Estimates, from a fitted model

# ML-estimated Debye temperature [K]; ML-estimated atomic volume Ω [Å³]; ML-estimated polycrystalline bulk modulus [GPa]
Co2Cu2NiTi2O2 is 392 11.24 181
LaGeAs is 297 24.3 79
V5OB2 is 699 10.26 250
YGePd2 is 227 17.78 119
NdMoNO4 is 332 15.26 81
Sn3Sr is 196 28.2 40.4
Ni2GdAs2 is 287 15.85 106
RhFeSm is 224 17.82 114